Surrogate-model predictions

Crystal & Functional & Work per unit area to separate the interface into two free surfaces [J m-2] \\
\hline
NbTe$_4$ (100) covered by Pt$_3$Si (110) & ML-estimated r²SCAN+rVV10 & 1.35 \\
InBi (001) covered by V$_5$Si$_3$ (100) & ML-estimated r²SCAN+rVV10 & 2.34 \\
RbBr (100) covered by HgCdO$_2$ (11$\bar{1}$) & ML-estimated r²SCAN+rVV10 & 0.44 \\
V$_3$S (110) covered by LaSn$_3$ (111) & ML-estimated r²SCAN+rVV10 & 1.99 \\